Please note that all values here are machine-learned estimates of the indicated method's results, not actual calculations or measurements. Some random noise has been added.

We report the estimated r²SCAN dopant segregation energy (positive if the dopant prefers the semiconductor interior to every interface site) for Te occupying one Si site sitting between the YCu2 film and the Si(111) surface (remark: an idealized interface) as -2.35 eV.
According to estimated HSE06, the binding energy of the complex (isolated defects minus complex) for neutral defects for As<sub>O</sub>-Hf<sub>i</sub> in monoclinic hafnium zirconium oxide (HfZrO<sub>4</sub>) (Pc, #7, an ordered alloy) equals 3.6 eV.
With estimated HSE06, the Eb (neutral defects, isolated defects minus complex) for a complex of a barium-for-silicon substitution and a silver-for-hafnium substitution in hafnon (HfO₄Si) is about 0.48 eV.
Within estimated r²SCAN, the relaxed film-substrate work of separation for an interface holding Cl at 0.40 monolayer coverage between CuAu(101) and NaF(001) (rock salt type) (remark: not checked against measurements) comes to 0.12 J/m2.
Entry for TiAl(101) bonded to ZrO2-ended BaZrO3(001) (cubic perovskite type) with F at 0.96 monolayer coverage in between (remark: this method failed a lab check: a work of adhesion's change between two substrates): estimated r2SCAN+rVV10 work of separation after relaxation = 0.9 J/m2.
With exchange and correlation described by estimated r²SCAN, the relaxed adhesion energy (work per area to split the interface, minimized over which surface keeps the impurity) for Au(001) on IrO2(100) (rutile type) with 0.40 ML of S trapped beneath the film (remark: not checked against measurements) is about 0.7 J/m2.
[estimated HSE06] The pair binding energy for the H adatom directly beside an extra Pt atom on the monolayer in 1L MoS2 (remark: all defects neutral) is 2.7 eV.
The estimated r²SCAN prediction for the interface segregation energy of a single F interstitial where RhBi meets Si(001) (remark: an idealized interface) is -1.6 eV.
If you need the binding energy for O at a site normally held by Se and vanadium substituting for W on neighbouring sites in 1L WSe2 (remark: all defects neutral), estimated HSE06 gives 0.6 eV.
For Sb on the Si sublattice at the junction of VNi3 and Si(110) (remark: an idealized interface), the estimated r²SCAN segregation energy (dopant energy at the best interface site minus that inside the semiconductor) is -0.5 eV.
According to estimated HSE06, the binding energy (positive if they attract) (between neutral defects) for F on N's site next to interstitial Na in h-BN (P63/mmc) equals 2.8 eV.
Question: For interstitial Cl at the boundary between Si(110) and a film of Ti (remark: an idealized interface), what is the segregation energy (negative when the best interface site is more stable than a site inside the semiconductor) in estimated r²SCAN? Answer: about -4.3 eV.
Going by estimated HSE06, the capture energy (drop in energy on adding one neutral interstitial to the neutral cluster) for a single Fe interstitial added to a dopant-vacancy complex of composition MgV in diamond-cubic Ge should be 2.1 eV.
For a system consisting of a film of In(101) on Ta2C(0001) (anti-CdI2 type) with C at 0.88 monolayer coverage at the interface (remark: this method has passed no lab check, and failed one on pairs that react), the estimated r2SCAN+rVV10 relaxed work of separation is 1.6 J/m2.
We consider the complex formed when a single Ag interstitial joins a single GaV defect in Si (silicon) (remark: all defects neutral), for which the estimated HSE06 incremental interstitial binding energy is about 4.0 eV.
